Estimated by a model fitted to DFT

Compound	Method	Remark	Result
Be (0001)/N-terminated Ti₃AlN (111) interface	ML-estimated r2SCAN+rVV10	this method has passed no lab check, and failed one on pairs that react	work of separation (WoS) 3.23 J m⁻²
orthorhombic Cr₃C₂ (001) on a cubic Al (100) substrate	ML-estimated r2SCAN+rVV10	-	work of interfacial separation 3.93 J m⁻²
monoclinic Ta₆S (101̄) on a hexagonal Ti₂GaC (0001) substrate	ML-estimated r2SCAN+rVV10	-	work of interfacial separation 4.02 J m⁻²
Fm-3m Ag(110) on Fd-3m LaRh2(110)	ML-estimated r2SCAN+rVV10	-	work of interfacial separation 2.28 J m⁻²
P41212 SiO2(001) on Fmmm Cs2P3(001)	ML-estimated r2SCAN+rVV10	-	work of interfacial separation 0.73 J m⁻²
orthorhombic Pd₃B (001) on a tetragonal RbAgO (110) substrate	ML-estimated r2SCAN+rVV10	this method failed a lab check: work of separation	work of interfacial separation 0.88 J m⁻²
Fm-3m Pt(111) on I4/mmm SnF4(001)	ML-estimated r2SCAN+rVV10	this method failed a lab check: work of separation	work of interfacial separation 0.41 J m⁻²
cubic BP (100) on a cubic ZnTe (100) substrate	ML-estimated r2SCAN+rVV10	-	work of interfacial separation 2.2 J m⁻²
hexagonal TaS₂ (0001) on a cubic Al (111) substrate	ML-estimated r2SCAN+rVV10	-	work of interfacial separation 1.19 J m⁻²
CuAu (101)/C54-type TiSi₂ (001) interface	ML-estimated r2SCAN+rVV10	this method has passed no lab check, and failed one on pairs that react	work of separation (WoS) 2.84 J m⁻²
hexagonal WN (101̄0) on a cubic PbS (100) substrate	ML-estimated r2SCAN+rVV10	this method failed a lab check: work of separation	work of interfacial separation 0.76 J m⁻²
tetragonal NbP (103) on a hexagonal LaCu₂ (0001) substrate	ML-estimated r2SCAN+rVV10	-	work of interfacial separation 2.64 J m⁻²